{"compound": "In0.125Al0.8125Ga0.0625N–In0.0625Ga0.9375N heterointerface on ZnO(10−10)", "method": "ML-HSE06 with spin–orbit coupling", "remark": "this method failed a lab check", "conduction-band offset (second layer minus the first layer) [eV]": -0.61}
{"compound": "In0.3125Ga0.6875As0.3125Sb0.6875–In0.625Al0.375As heterointerface on GaAs(110)", "method": "ML-HSE06 with spin–orbit coupling", "remark": "this method failed a lab check", "conduction-band offset (second layer minus the first layer) [eV]": 0.11}
{"compound": "In0.9375Al0.0625P–In0.1875Al0.8125As0.75Sb0.25 heterointerface on InP(110)", "method": "ML-HSE06 with spin–orbit coupling", "remark": "this method failed a lab check", "conduction-band offset (second layer minus the first layer) [eV]": 0.58}
{"compound": "AlAs0.625Sb0.375–CdS heterointerface on GaAs(001)", "method": "ML-HSE06 with spin–orbit coupling", "remark": "this method failed a lab check", "conduction-band offset (second layer minus the first layer) [eV]": -0.81}
{"compound": "GaP0.9375Sb0.0625–Zn0.1875Cd0.8125Se0.125Te0.875 heterointerface on GaAs(001)", "method": "ML-HSE06 with spin–orbit coupling", "remark": "this method failed a lab check", "conduction-band offset (second layer minus the first layer) [eV]": -0.18}
{"compound": "In0.5Ga0.5As0.9375P0.0625/AlAs0.3125P0.6875 on GaP0.625Sb0.375(001)", "method": "ML-HSE06 with spin–orbit coupling", "remark": "this method failed a lab check", "conduction-band offset (second layer minus the first layer) [eV]": 0.14}
{"compound": "Si0.96875Sn0.03125–Si0.375Ge0.625 heterointerface on Si0.1875Ge0.8125(001)", "method": "ML-HSE06 with spin–orbit coupling", "remark": "this method failed a lab check", "conduction-band offset (second layer minus the first layer) [eV]": 0.50}
{"compound": "InP/Al0.75Ga0.25As0.875P0.125 on GaAs(001)", "method": "ML-HSE06 with spin–orbit coupling", "remark": "this method failed a lab check", "conduction-band offset (second layer minus the first layer) [eV]": 0.38}
{"compound": "InAs0.125P0.875–Al0.5Ga0.5Sb heterointerface on GaSb(001)", "method": "ML-HSE06 with spin–orbit coupling", "remark": "this method failed a lab check", "conduction-band offset (second layer minus the first layer) [eV]": 0.92}
{"compound": "GaAs0.875Sb0.125–In0.5625Al0.4375As0.6875Sb0.3125 heterointerface on InP(110)", "method": "ML-HSE06 with spin–orbit coupling", "remark": "this method failed a lab check", "conduction-band offset (second layer minus the first layer) [eV]": 0.52}
{"compound": "Zn0.4375Cd0.5625Se–In0.5625Al0.0625Ga0.375As heterointerface on GaAs(001)", "method": "ML-HSE06 with spin–orbit coupling", "remark": "this method failed a lab check", "conduction-band offset (second layer minus the first layer) [eV]": -0.02}
{"compound": "Hg0.5Cd0.5S–Cd0.125Mg0.875Se heterointerface on InP(001)", "method": "ML-HSE06 with spin–orbit coupling", "remark": "this method failed a lab check", "conduction-band offset (second layer minus the first layer) [eV]": 1.54}
{"compound": "In0.0625Al0.5625Ga0.375As–In0.25Al0.6875Ga0.0625As heterointerface on GaSb(001)", "method": "ML-HSE06 with spin–orbit coupling", "remark": "this method failed a lab check", "conduction-band offset (second layer minus the first layer) [eV]": 0.13}
{"compound": "Mg0.375Cd0.125Zn0.5O/Al0.3125Ga0.6875N on GaN(10−10)", "method": "ML-HSE06 with spin–orbit coupling", "remark": "this method failed a lab check", "conduction-band offset (second layer minus the first layer) [eV]": 0.51}
{"compound": "In0.625Ga0.375P–Hg0.0625Cd0.9375Se heterointerface on GaAs(001)", "method": "ML-HSE06 with spin–orbit coupling", "remark": "this method failed a lab check", "conduction-band offset (second layer minus the first layer) [eV]": -0.68}
{"compound": "InP/In0.5Al0.5As0.125P0.875 on Al0.9375Ga0.0625As(001)", "method": "ML-HSE06 with spin–orbit coupling", "remark": "this method failed a lab check", "conduction-band offset (second layer minus the first layer) [eV]": 0.38}
{"compound": "AlAs0.875P0.125–In0.25Al0.75As0.4375P0.5625 heterointerface on GaAs(001)", "method": "ML-HSE06 with spin–orbit coupling", "remark": "this method failed a lab check", "conduction-band offset (second layer minus the first layer) [eV]": 0.01}
{"compound": "GaSb–CdS0.25Se0.75 heterointerface on In0.125Al0.875Sb(001)", "method": "ML-HSE06 with spin–orbit coupling", "remark": "this method failed a lab check", "conduction-band offset (second layer minus the first layer) [eV]": -0.50}
{"compound": "Si/In0.5625Al0.125Ga0.3125P on Si0.75Ge0.25(001)", "method": "ML-HSE06 with spin–orbit coupling", "remark": "this method failed a lab check", "conduction-band offset (second layer minus the first layer) [eV]": 0.52}
{"compound": "In0.25Ga0.75As–AlAs0.25Sb0.75 heterointerface on InP(001)", "method": "ML-HSE06 with spin–orbit coupling", "remark": "this method failed a lab check", "conduction-band offset (second layer minus the first layer) [eV]": 0.80}
{"compound": "AlAs0.5P0.5–Al0.25Ga0.75As0.8125P0.1875 heterointerface on GaAs(001)", "method": "ML-HSE06 with spin–orbit coupling", "remark": "this method failed a lab check", "conduction-band offset (second layer minus the first layer) [eV]": 0.41}
{"compound": "In0.125Al0.875N/In0.375Al0.625N on AlN(0001)", "method": "ML-HSE06 with spin–orbit coupling", "remark": "this method failed a lab check", "conduction-band offset (second layer minus the first layer) [eV]": -1.06}
{"compound": "Al0.25Ga0.75As–Al0.5625Ga0.4375As0.6875Sb0.3125 heterointerface on GaAs(001)", "method": "ML-HSE06 with spin–orbit coupling", "remark": "this method failed a lab check", "conduction-band offset (second layer minus the first layer) [eV]": 0.08}
{"compound": "In0.1875Al0.8125As0.0625Sb0.9375/In0.25Al0.0625Ga0.6875P on InP(110)", "method": "ML-HSE06 with spin–orbit coupling", "remark": "this method failed a lab check", "conduction-band offset (second layer minus the first layer) [eV]": -0.30}
{"compound": "In0.25Ga0.75P–AlP heterointerface on GaP(110)", "method": "ML-HSE06 with spin–orbit coupling", "remark": "this method failed a lab check", "conduction-band offset (second layer minus the first layer) [eV]": -0.36}
{"compound": "In0.875Ga0.125As0.875Sb0.125–GaSb heterointerface on InP(001)", "method": "ML-HSE06 with spin–orbit coupling", "remark": "this method failed a lab check", "conduction-band offset (second layer minus the first layer) [eV]": 1.01}
{"compound": "In0.25Ga0.75Sb–In0.1875Al0.8125As0.8125Sb0.1875 heterointerface on InAs(001)", "method": "ML-HSE06 with spin–orbit coupling", "remark": "this method failed a lab check", "conduction-band offset (second layer minus the first layer) [eV]": 0.16}
{"compound": "In0.875Ga0.125As–In0.1875Ga0.8125Sb heterointerface on In0.625Al0.375As(001)", "method": "ML-HSE06 with spin–orbit coupling", "remark": "this method failed a lab check", "conduction-band offset (second layer minus the first layer) [eV]": 0.91}
{"compound": "Ge–Cd0.0625Mg0.9375S heterointerface on Ge(110)", "method": "ML-HSE06 with spin–orbit coupling", "remark": "this method failed a lab check", "conduction-band offset (second layer minus the first layer) [eV]": 0.44}
{"compound": "GaAs0.9375P0.0625/Zn0.875Mg0.125S0.1875Se0.8125 on GaAs(001)", "method": "ML-HSE06 with spin–orbit coupling", "remark": "this method failed a lab check", "conduction-band offset (second layer minus the first layer) [eV]": 0.09}
{"compound": "AlAs0.875Sb0.125/In0.125Al0.3125Ga0.5625As0.8125P0.1875 on GaAs(001)", "method": "ML-HSE06 with spin–orbit coupling", "remark": "this method failed a lab check", "conduction-band offset (second layer minus the first layer) [eV]": 0.21}
{"compound": "Al0.0625Ga0.9375Sb–In0.0625Al0.9375Sb heterointerface on GaSb(110)", "method": "ML-HSE06 with spin–orbit coupling", "remark": "this method failed a lab check", "conduction-band offset (second layer minus the first layer) [eV]": 0.37}